The ML-estimated elastic stiffness constant C12 exhibited by BaAl4Co3Si3O16 is 78 GPa.

As a reference point, Al0.68Si0.12Co6.32W0.88 has an ML-estimated elastic constant C12 of 258 gigapascals.